## AlF3 (01-12) (R-3c) with a CsCl (110) (Pm-3m) overlayer
ML-r²SCAN+rVV10 with HSE06 band edges results
valence-band edge of CsCl above that of AlF3: 5.8 eV

## AuBr (001) (P42/ncm) with a Bi2O2S (011) (Pnnm) overlayer
ML-r²SCAN+rVV10 with HSE06 band edges results
valence-band edge of Bi2O2S above that of AuBr: 0.5 eV

## BaZnOS (011) (Cmcm) with a GaN (11-20) (P63mc) overlayer, lattice match 2
ML-r²SCAN+rVV10 with HSE06 band edges results
valence-band edge of GaN above that of BaZnOS: -0.4 eV

## Tl2BeF4 (100) (Pnma) with an Ag2MoO4 (110) (Fd-3m) overlayer
ML-r²SCAN+rVV10 with HSE06 band edges results
valence-band edge of Ag2MoO4 above that of Tl2BeF4: 0.8 eV

## I4/mmm BaO2(001) on I4/mmm Ba2ZnN2(001)
ML-r²SCAN+rVV10 with HSE06 band edges results
valence-band edge of BaO2 above that of Ba2ZnN2: -2.5 eV

## GaP (110) (F-43m) with a GaP (100) (F-43m) overlayer
ML-r²SCAN+rVV10 with HSE06 band edges results
valence-band edge of the film above that of the substrate: -0.1 eV

## CaO (100) (Fm-3m) with a SrSnO3 (010) (Pnma) overlayer, lattice match 2
ML-r²SCAN+rVV10 with HSE06 band edges results
valence-band edge of SrSnO3 above that of CaO: -0.4 eV

## AgLaOS (102) (P4/nmm) with a Ca4Sb2O (001) (I4/mmm) overlayer
ML-r²SCAN+rVV10 with HSE06 band edges results
valence-band edge of Ca4Sb2O above that of AgLaOS: 1.5 eV